Estimates, from a fitted model

Columns: ML-estimated band-gap energy [eV]; ML-estimated high-frequency permittivity; ML-estimated enthalpy of formation [eV per atom]
Ag4HgZnHf2S8: 1.97, 6.5, -0.79
KGaS2: 3.65, 4.1, -1.3
Al0.12Ga0.88As: 1.55, 11, -0.44
CaO2: 5.22, 3.1, -2.3
ReOSe: 1.02, 14, -0.9
K2ZnGe2.94Sb0.06Se8: 2.26, 5.4, -0.70
CoTeP (Pbca): 0.33, 21, -0.36
CeSi6Ru4: 0.20, 20, -0.70
Ag8Sn0.4Ge0.6Se6: 0.88, 9, -0.20
Pb0.06Eu1.94CuSe3: 1.42, 9, -1.6
YbS3Cr: 0.96, 10, -1.5
ScP4 (P-1): 0.50, 12, -0.67
K0.75Au0.25TbSe4: 1.43, 7.2, -1.2
Ag3CeCl6 (Fm-3m): 3.01, 3.4, -1.5
K2TlGa3Se6: 2.05, 5.6, -0.9
EuBa2Sb2: 0.88, 10, -1.3
Tb2Sn4Te7: 0.28, 25, -0.74
CsFeSe2 (P63/mmc): 0.95, 5.5, -0.9
ZnGaCuSe3: 1.85, 7.2, -0.68
Ti0.2Sn0.8O2: 3.71, 4.4, -2.2
Ho3Be0.5Si0.85Ge0.15S7 (P63): 2.70, 6.1, -1.8
Cu4TiSe3.8Te0.2: 1.14, 9, -0.55
AgAu2O3I: 1.81, 6.3, -0.22
Na2As2GeS6: 2.24, 5.3, -0.62
GaSb4Se8: 1.08, 13, -0.34
Bi1.4Sm0.6Te3: 0.21, 24, -0.58
CsSrPSe4: 2.79, 4.6, -1.2
Rb1.94Na0.06SrCr2O8: 2.66, 3.4, -2.3
MoS0.28Se1.72 (P63/mmc): 1.59, 13, -0.8
K0.4Cs0.6Br: 6.84, 2.5, -2.1
Rb2B2S5: 3.23, 3.5, -0.9
Tb2Er2W2Se3S7: 1.12, 8, -1.6